Surrogate-model predictions

At the ML-estimated r²SCAN+rVV10 level, an Y₂BiO₂(001)/ScRh₃(100) stack shows an ideal work of separation (W_sep) of 3.45 J/m^2.